Surrogate-model predictions

Compound & Functional & Remark & Ideal work of separation [J/m^2] \\
\hline
P6$_3$/mmc GaSe(0001)/R-3m Sb$_2$Te$_2$Se(0001) interface & ML-estimated r²SCAN+rVV10 & - & 0.22 \\
Pm-3m RbCaF3(100) on Fm-3m PbSe(100) & ML-estimated r²SCAN+rVV10 & - & 0.55 \\
Pa-3 PdSb$_2$(110)/Fm-3m Mg$_2$Si(110) interface & ML-estimated r²SCAN+rVV10 & this method failed a lab check: work of separation & 1.63 \\
P6$_3$/mmc Ru(10-11)/P6$_3$mc BeO(0001)A interface & ML-estimated r²SCAN+rVV10 & this method failed a lab check: work of separation & 2.06 \\
P4$_2$/nmc ZrO$_2$(001)/P-3m1 MgBe$_2$N$_2$(0001) interface & ML-estimated r²SCAN+rVV10 & - & 1.04 \\
I4/mcm Pt$_3$Ge(211)/P2$_1$ Te$_2$O$_5$(001) interface & ML-estimated r²SCAN+rVV10 & this method failed a lab check: work of separation & 0.96 \\
Pna2$_1$ ZnSiN$_2$(010)/R-3c Ga$_2$O$_3$(01-12) interface & ML-estimated r²SCAN+rVV10 & - & 3.26 \\
P6$_3$/mmc NiSb(10-10)/Fd-3m Si(111) interface & ML-estimated r²SCAN+rVV10 & this method failed a lab check: work of separation & 1.81 \\
Pm-3n W(110)/R-3m LaSb$_5$O$_{12}$(10-14) interface & ML-estimated r²SCAN+rVV10 & this method failed a lab check: work of separation & 3.08 \\
Pmmn Ag$_3$Sn(100)/R-3 Ba$_2$BiSbO$_6$(0001) interface & ML-estimated r²SCAN+rVV10 & this method failed a lab check: work of separation & 0.76 \\
Fm-3m Pd(111)/R-3m KSmS$_2$(0001) interface & ML-estimated r²SCAN+rVV10 & this method failed a lab check: work of separation & 0.46 \\
Fm-3m Na$_2$O(111)/P6$_3$/mmc InSe(0001) interface & ML-estimated r²SCAN+rVV10 & - & 0.33 \\
P2$_1$/c Pd$_7$Se$_2$(10-1)/Fm-3m ZrB$_{12}$(100) interface & ML-estimated r²SCAN+rVV10 & - & 3.5 \\
P6/mmm ZrB2(10-11) on F-43m ZnTe(110) & ML-estimated r²SCAN+rVV10 & this method failed a lab check: work of separation & 1.29 \\
Fm-3m Cu(100)/R-3c Ga$_2$O$_3$(0001) interface & ML-estimated r²SCAN+rVV10 & this method failed a lab check: work of separation & 1.4 \\
P-3m1 Sb$_2$Te(0001)/Pm-3n Nb$_3$Sn(100) interface & ML-estimated r²SCAN+rVV10 & - & 2.2 \\
P4/mmm Ba$_2$Nb$_5$O$_9$(001)/Fm-3m GeTe(111) interface & ML-estimated r²SCAN+rVV10 & this method failed a lab check: work of separation & 0.96 \\
Pm-3m ZrIr$_3$(100)/I4$_1$/a BaWO$_4$(001) interface & ML-estimated r²SCAN+rVV10 & this method failed a lab check: work of separation & 1.68 \\
P3$_2$21 SiO$_2$(10-10)/I4$_1$/amd LuPO$_4$(100) interface & ML-estimated r²SCAN+rVV10 & - & 1.64 \\
I41/amd TaBO4(110) on P21/c ZrO2(110) & ML-estimated r²SCAN+rVV10 & - & 1.5 \\
Im-3m K(100) on Fm-3m Rh(100) & ML-estimated r²SCAN+rVV10 & - & 1.44 \\
Pm-3m NbIr$_3$(111)/Pm-3m MgAu(110) interface & ML-estimated r²SCAN+rVV10 & - & 3.31 \\
P4/nmm WO$_3$(001)/Cm AlGa$_3$N$_4$(010) [wurtzite (11-20)] interface & ML-estimated r²SCAN+rVV10 & - & 0.96 \\
Im-3m V(111)/P-62m CaAgAs(10-10) interface & ML-estimated r²SCAN+rVV10 & this method failed a lab check: work of separation & 3.24 \\
interface between Cu$_3$Au(111) and MoSi$_2$(110) & ML-estimated r²SCAN+rVV10 & this method has passed no lab check, and failed one on pairs that react & 3.12 \\
I4/mmm In(101)/I4$_1$/a BaMoO$_4$(001) interface & ML-estimated r²SCAN+rVV10 & this method failed a lab check: work of separation & 0.41 \\
I4/mcm Mo$_5$Si$_3$(110)/Pm-3m TmAu(100) interface & ML-estimated r²SCAN+rVV10 & - & 3.35 \\
Pm-3m SrMg(111)/I4/mmm Ba$_3$In$_2$O$_6$(001) interface & ML-estimated r²SCAN+rVV10 & this method failed a lab check: work of separation & 1.43 \\
R-3c Ti$_2$O$_3$(0001)/P6$_3$/mmc Ru(0001) interface & ML-estimated r²SCAN+rVV10 & - & 2.86 \\
R-3m Sb(01-15) on Cmcm ZrSi(001) & ML-estimated r²SCAN+rVV10 & - & 1.46 \\
Cu(001) on B-ended AlB2(0001) (aluminium diboride structure) & ML-estimated r²SCAN+rVV10 & this method has passed no lab check, and failed one on pairs that react & 3.28 \\
interface between Zr(0001) and ScN(001) & ML-estimated r²SCAN+rVV10 & this method failed its lab check & 2.27 \\